These notes report only estimates from a machine-learned model of what the named methods would give, not calculations or measurements. Some random noise has been added.

Note that the ML-estimated r2SCAN work of separation (relaxed separated slabs minus the joined interface, per unit area, with the impurity on its preferred side) for Fe(110) bonded to NiGe(011) with 8.4 S atoms per square nanometre in between (remark: not checked against measurements) is 0.95 J m-2.
For the Pt(001)-on-HfSiO4(100) interface carrying H at a coverage of 1 ML (remark: not checked against measurements), ML-estimated r2SCAN gives the relaxed work of adhesion as 0.2 J m-2.
Next is an overlayer of Fe(110) on TiN(001) with 1.3e15 O atoms per square centimetre at the buried interface (remark: not checked against measurements), where ML-estimated r2SCAN puts the work of separation (relaxed separated slabs minus the joined interface, per unit area, with the impurity on its preferred side) at 1.68 J m-2.
Going by ML-estimated HSE06, the stepwise interstitial binding energy for diamond-cubic Ge (Fd-3m) containing a single Ta interstitial attached to a single Si4V defect (remark: all defects neutral) should be 4.13 eV.
The value we adopt for the ML-estimated r2SCAN+rVV10 work of separation of a film of W(110) on rock salt-type TaN(001) with a sheet density of 1.0e15 Mn atoms per cm² at the interface (remark: this method has passed no lab check, and failed one on pairs that react) is about 4.6 J m-2.
In this work, the total binding energy (neutral cluster relative to all its separate neutral parts, positive if bound) for a vacancy decorated with three Sn on adjacent substitutional sites in α-germanium at the ML-estimated HSE06 level is about 1.78 eV.
The value we adopt for the ML-estimated r2SCAN+rVV10 relaxed work of separation of Sn(100) deposited over 2.6 N atoms per square nanometre on Al-terminated V2AlC(0001) (remark: this method has passed no lab check, and failed one on pairs that react) is 1.3 J m-2.
Evaluating the bulk-to-interface transfer energy (dopant energy at the best interface site minus that in the semiconductor) for HfMo2 on Si(110) with an interstitial Li atom at the interface (remark: an idealized interface) with ML-estimated r2SCAN gives -0.5 eV.
In the case of the W_i defect at the junction of Ti and Si(001) (remark: an idealized interface), the interfacial segregation energy from ML-estimated r2SCAN is about -3.5 eV.
Note that the ML-estimated r2SCAN+rVV10 work of separation (relaxed separated slabs minus the joined interface, per unit area, with the impurity on its preferred side) for the interface between Cu(001) and MgB2(10-11) containing Si at a coverage of 1/2 ML (remark: this method has passed no lab check, and failed one on pairs that react) is 2.38 J m-2.
The ML-estimated r2SCAN dopant segregation energy (best interface site relative to the semiconductor interior, negative if the interface is preferred) for a single H interstitial at the interface of a-Sc0.8Y0.2O1.5 on Si(001) (remark: an idealized interface; a learned potential made the glass) is -0.39 eV.
Result for a pair made of Zn at the Ge position and Ru at the Si position in zinc-blende Si₀.₅Ge₀.₅ (No. 216, ordered alloy), ML-estimated HSE06 level, E_bind (energy cost of separating the pair) for neutral pair from neutral constituents: 0.3 eV.
